Estimates, from a fitted model

Columns: ML-estimated energy gap [eV]; ML-estimated enthalpy of formation [eV/atom]; ML-estimated Debye temperature Θ_D [kelvin]; ML-estimated bulk modulus B [GPa]; ML-estimated elastic modulus [GPa]
Na0.98K0.02BiSe2 0.64 -0.72 210 38.6 52
Cs0.24Tl3.76Sn5Sb8Se24 1.01 -0.35 160 25.5 34
Pr$_{2}$Zr$_{2}$O$_{5}$Te$_{2}$ 1.76 -3.13 300 77 110
KSbP2O6 4.16 -2.19 300 27.7 42
Eu$_{2}$Ni(SO$_{4}$)$_{2}$(TeO$_{3}$)$_{2}$ 2.42 -1.97 330 63 80
SnAg$_{2}$F$_{6}$ 3.96 -2.00 200 41.0 31
Sb$_{2}$InSe$_{4}$Cl 1.37 -0.47 180 28.9 35
Fe$_{2}$S$_{3}$ 0.82 -0.54 380 62 100
Ne$_{0.99}$O$_{0.01}$ 18.21 -1.54 95 1.71 4.6
PRhS 1.38 -0.85 500 175 270
Cs2SbAs3Se2S6 1.95 -0.55 160 16.3 25
V$_{2}$Mo$_{6}$Pb$_{4}$O$_{21}$ 1.72 -1.94 290 59 80
Cd0.1Hg0.9I2 2.53 -0.38 94 13.6 16
Be3P2 1.56 -0.49 750 98 180
Cs$_{3}$HoSb$_{2}$ 1.19 -0.75 110 14.7 18
Al0.92Mn0.08N 5.01 -1.58 850 204 290
Mg$_{0.86}$OSn$_{0.14}$ 5.10 -2.81 700 134 230
PdRb2I4 1.34 -1.10 110 10.0 13
MgSbTe$_{2}$I 1.25 -0.57 170 26.4 36
I4$_{1}$/a Na$_{5}$BiW$_{4}$O$_{16}$ 3.40 -2.15 300 53 66
Sr$_{2}$V$_{2}$(SO$_{5}$)$_{3}$ 2.50 -2.28 410 57 80
ScO$_{6}$SbSr$_{1.9}$Ca$_{0.1}$ 3.79 -3.06 530 158 220
NbSnIr$_{0.6}$Ru$_{0.4}$ 0.44 -0.43 280 162 170
Al$_{1.68}$Sb$_{0.32}$Se$_{0.15}$ 1.01 -0.13 330 64 80